These calculated values have been blurred a little, so none is exact

With approximate HSE06 hybrid DFT, we obtain for the Bi-C pair (Bi_Ge–C_Ge) in α-Ge a (-1/0) charge transition level above the VBM of 0.38 eV.

With approximate r2SCAN meta-GGA, we obtain for Feᵢ migration in cuprite Cu₂O (Pn3̄m) (q=+1, unpaired electrons: 3) (remark: The search reached its limit of time before it had tried every likely hop, so a lower path is likelier than usual; The lowest form's or the saddle's largest moves, in the smaller cell and then in HSE06, add up to over 0.8 Å, so HSE06's value is less sure) a three-dimensional migration energy of 0.09 eV.

Calculations on the N-Li pair (N_As–Liᵢ) in zinc blende GaAs (F4̄3m) with approximate HSE06 hybrid DFT (remark: the host may rearrange around N_As–Li_i(-1)) yield an E_bind for (N_As–Liᵢ)⁻¹ formed from N_As⁰ + Liᵢ⁺¹ + 2 e⁻ (energy cost of separating the pair) of 0.27 eV.

With approximate HSE06 hybrid DFT, we obtain for the Al-F pair (Al_La–F_O) in hexagonal La₂O₃ (P3̄m1) (remark: a level of Al_La–F_O(-1) may be missing; a level of F_O(0) may be missing) an E_bind for (Al_La–F_O)⁻¹ formed from Al_La⁻¹ + F_O⁰ (energy cost of separating the pair) of 0.14 eV.

With approximate r2SCAN meta-GGA, we obtain for Znᵢ migration in α-quartz SiO₂ (P3₂21) (q=+2) an Em along [0 0 1] of 0.07 eV.

Calculations on the C-O pair (C_S–O_S) in 2H-WS₂ (P6₃/mmc) with approximate HSE06 hybrid DFT (remark: C_S–O_S(0) has its parts in two layers) yield an E_bind for neutral pair from neutral constituents (energy cost of separating the pair) of 0.26 eV.

With approximate HSE06 hybrid DFT, we obtain for the N-Zr pair (N_O–Zr_Al) in corundum (Al₂O₃) an E_bind for (N_O–Zr_Al)⁻² formed from N_O⁻¹ + Zr_Al⁻¹ (energy cost of separating the pair) of -0.89 eV.

With approximate HSE06 hybrid DFT, we obtain for Sbᵢ migration in bixbyite Sc₂O₃ (Ia3̄) (q=+1) a three-dimensional migration energy of 3.26 eV.

With approximate HSE06 hybrid DFT, we obtain for S on C's site next to a vacancy of C in 4H-SiC (P63mc) a (+1/+2) charge transition level above the VBM of 1.26 eV.

With approximate HSE06 hybrid DFT, we obtain for the Al-F pair (Al_Ti–F_O) in rutile (TiO₂) (remark: sensitive to the host's soft mode) an E_bind for neutral pair from neutral constituents (energy cost of separating the pair) of 2.66 eV.

Calculations on the Sc-Ta pair (Sc_Hf–Ta_Hf) in HfO₂ (Pca2₁) with approximate HSE06 hybrid DFT (remark: the host may rearrange around Sc_Hf(+1)) yield an E_bind for Fermi level at the host's own trapped hole's level (energy cost of separating the pair) of -0.15 eV.

Calculations on Clᵢ migration in zinc blende InP (F4̄3m) (q=-1) with approximate r2SCAN meta-GGA yield a three-dimensional migration energy of 0.56 eV.

With approximate HSE06 hybrid DFT, we obtain for Coᵢ migration in bixbyite In₂O₃ (Ia3̄) (q=+2, unpaired electrons: 3) a three-dimensional migration energy of 0.85 eV.

With approximate r2SCAN meta-GGA, we obtain for W migration by the interstitial mechanism in ZnSe (F-43m) (zinc-blende, charge +3, unpaired electrons: 3) a three-dimensional migration energy of 1.72 eV.

With approximate HSE06 hybrid DFT, we obtain for the B-O pair (B_Si–O_N) in Si₂N₂O (Cmc2₁) an E_bind for (B_Si–O_N)⁺¹ formed from B_Si⁰ + O_N⁺¹ (energy cost of separating the pair) of 1.08 eV.

Calculations on vacancy-mediated Be diffusion on the Mg sublattice in rock salt MgO (Fm3̄m) (q=-2) with approximate r2SCAN meta-GGA yield a three-dimensional migration energy of 1.79 eV.